# Machine-learning estimates for possibly hypothetical materials (not first-principles results)

ML-r2SCAN+rVV10 predicts that PaTl3Sb3S8 (space group P6_3mc) has a B_0 of 34 GPa. ML-DFT (r2SCAN) gives CrBe2Mn4B (space group P-1) a B_0 of 111 GPa.